Surrogate-model predictions

| formula | functional | remark | result |
|---|---|---|---|
| Rh(001) on Al-ended Ti2AlC(0001) (211 MAX structure) | ML-estimated r2SCAN+rVV10 | this method has passed no lab check, and failed one on pairs that react | separation work 5.7 J/m^2 |
| tetragonal PbTiO3(100)/orthorhombic KNbO3(100) interface | ML-estimated r2SCAN+rVV10 | - | ideal work of separation (W_sep) 1.1 J/m^2 |